Estimates for ideal, clean interfaces

cubic YPd₃(100) covered by cubic LiZn(110)
functional: ML-r2SCAN+rVV10
work of separation: 3.18 J/m²

Pm-3m TiRu(100) on Fddd InOF(011)
functional: ML-r2SCAN+rVV10
remark: this method failed a lab check: work of separation
work of separation: 3.64 J/m²

triclinic In₄Sn₃O₁₂(001) covered by tetragonal Sn(101)
functional: ML-r2SCAN+rVV10
remark: this method failed a lab check: work of separation
work of separation: 1.17 J/m²

I4/mmm In(110) on P-3m1 CaMg2Sb2(0001)
functional: ML-r2SCAN+rVV10
remark: this method failed a lab check: work of separation
work of separation: 0.68 J/m²

tetragonal PbTiO₃(210) covered by tetragonal BaNb₄O₆(001)
functional: ML-r2SCAN+rVV10
remark: this method failed a lab check: work of separation
work of separation: 1.72 J/m²

orthorhombic Co₂Si(100) covered by L12 Ni₃Si(110)
functional: ML-r2SCAN+rVV10
work of separation: 5.44 J/m²

bcc Na(100) covered by C15 YPt₂(100)
functional: ML-r2SCAN+rVV10
work of separation: 1.35 J/m²

P21/m ZrSe3(001) on P63/mmc WS2(0001)
functional: ML-r2SCAN+rVV10
work of separation: 0.3 J/m²

Fm-3m TaC(100) on Fm-3m Ir(110)
functional: ML-r2SCAN+rVV10
work of separation: 3.94 J/m²

Pnnm CuSe2(010) on P4/mbm Mo3B2(100)
functional: ML-r2SCAN+rVV10
work of separation: 3.5 J/m²

half-Heusler LiAlGe(110) covered by tetragonal Na₃PaF₈(110)
functional: ML-r2SCAN+rVV10
work of separation: 0.87 J/m²

Au(001) bonded to Sc-terminated aluminium diboride-type ScB₂(0001)
functional: ML-r2SCAN+rVV10
remark: this method has passed no lab check, and failed one on pairs that react
work of separation: 3.88 J/m²

Re(0001) on HfO2(001) (tetragonal zirconia structure)
functional: ML-r2SCAN+rVV10
remark: this method failed a lab check: a work of adhesion's change between two substrates
work of separation: 1.8 J/m²

rhombohedral NiS(112̄0) covered by monoclinic MoO₂(100)
functional: ML-r2SCAN+rVV10
work of separation: 0.81 J/m²

R-3 YI3(0001) on P42/nmc ZrO2(101)
functional: ML-r2SCAN+rVV10
work of separation: 0.33 J/m²

MAX-phase Zr₂InN(0001) covered by bcc Li(110)
functional: ML-r2SCAN+rVV10
work of separation: 2 J/m²

cubic InSb(100) covered by cubic ScPtSb(110)
functional: ML-r2SCAN+rVV10
work of separation: 1.28 J/m²

A15 Nb₃Au(100) covered by fcc Au(110)
functional: ML-r2SCAN+rVV10
work of separation: 3.84 J/m²

trigonal Sm₂O₂S(011̄1) covered by tetragonal MgF₂(100)
functional: ML-r2SCAN+rVV10
work of separation: 0.8 J/m²

P4132 Nb3Al2C(100) on P-6m2 MoP(10-10)
functional: ML-r2SCAN+rVV10
work of separation: 3.26 J/m²

tetragonal Zr₂Si(101) covered by 413 MAX phase AlTi₄N₃(0001)
functional: ML-r2SCAN+rVV10
work of separation: 3.6 J/m²

hexagonal MoSe₂(0001) covered by fcc Rh(111)
functional: ML-r2SCAN+rVV10
remark: this method failed a lab check: work of separation
work of separation: 1.46 J/m²

orthorhombic OsP₂(010) covered by bcc Cs(110)
functional: ML-r2SCAN+rVV10
remark: this method failed a lab check: work of separation
work of separation: 1.17 J/m²

Na(110) bonded to orthorhombic perovskite-type NaTaO₃(120)
functional: ML-r2SCAN+rVV10
remark: this method failed a lab check: a work of adhesion's change between two substrates
work of separation: 0.71 J/m²